Values estimated by a neural network for real and hypothetical materials (not first-principles results)

C8H23NaBr2O5 in P-1, no. 2 / ML-r²SCAN+rVV10 / formation enthalpy: -0.53 eV atom⁻¹
SrBaMnTiO6 in P1, no. 1 / ML-r²SCAN+U / effective hole mass: 2.19 m₀
HfGa3 deposited on 4H-SiC(0001) / ML-r²SCAN with HSE06 band edges (remark: this method failed a lab check) / Schottky barrier to the conduction band: 1.19 eV
LaMo6S8 in R-3, (10-11) surface / ML-r²SCAN+rVV10 / specific surface energy: 0.88 J m⁻²